This document contains no calculations or measurements, only machine-learned estimates of what each named method would give. Some random noise has been added.

For reference, the ML-r2SCAN meta-GGA segregation energy for Ta at an interstitial site at an interface site in the Er₅Si₃/SiGe(001) stack (remark: an idealized interface) is about -2.7 eV.
With exchange and correlation described by ML-HSE06 hybrid DFT, the binding energy (positive if they attract) (between neutral defects) for the C(N)-Pt(i) complex in zinc-blende BN is 5.4 eV.
The entry for interstitial B next to interstitial Ta in cubic BAs (F-43m) records the ML-HSE06 hybrid DFT binding energy (> 0 is attractive) for neutral defects as 1.3 eV.
The ML-HSE06 hybrid DFT pair binding energy for neutral pair from neutral constituents (energy cost of separating the pair) for the Al-Li pair ($\mathrm{Al_{i}}$–$\mathrm{Li_{Si}}$) in diamond cubic silicon is 4.8 eV.
We consider the Au interstitial at the junction of lead and SiGe(001) (remark: an idealized interface), for which the ML-r2SCAN meta-GGA best-site segregation energy (interface minus semiconductor interior) is about -3.2 eV.
For the bulk-to-interface transfer energy (dopant energy at the best interface site minus that in the semiconductor) of one Pd atom in an interstitial position located at the silicon(111)/RhSn (relaxed from COD 1538742) boundary (remark: an idealized interface), ML-r2SCAN meta-GGA yields -1.7 eV.
The binding energy (neutral pair from neutral constituents, positive means attraction) that ML-HSE06 hybrid DFT assigns to the H_Ge-Be_Si associate in zincblende SiGe (an ordered alloy) is about 1.0 eV.
According to ML-r2SCAN meta-GGA, the segregation energy per atom (most stable interface position minus a position inside the semiconductor) for the Bi-on-Ge substitution at the boundary between germanium(001) and a film of nickel diarsenide (remark: an idealized interface) equals -1.8 eV.
Entry for a complex of a vanadium atom occupying a silicon lattice site and a sulfur atom occupying a germanium lattice site in zinc-blende SiGe (an ordered alloy): ML-HSE06 hybrid DFT pairing energy for neutral pair from neutral constituents (positive = bound) = 2.0 eV.
Note on a single N interstitial placed at the Pd₂Ge-on-SiGe(001) interface (remark: an idealized interface): dopant segregation energy with ML-r2SCAN meta-GGA is -1.8 eV.
For the dopant segregation energy (best interface site relative to the semiconductor interior, negative if the interface is preferred) for the W interstitial at the interface that silicon(110) forms with zirconium disilicide (remark: an idealized interface), the ML-r2SCAN meta-GGA value is -2.36 eV.
Applied to Auᵢ–Tiᵢ in tungstenite (tungsten disulfide) (P6₃/mmc), ML-HSE06 hybrid DFT gives the pairing energy for neutral defects (isolated defects minus complex) as about 0.9 eV.
